{"formula": "Mn4Ga2Ge2PtRh7", "sg": "R3", "xc": "ML-r²SCAN", "interband ε_2 at 5 eV": 9}
{"formula": "ZrMnCu4", "sg": "F-43m", "xc": "ML-r²SCAN", "interband ε_2 at 5 eV": 7.8}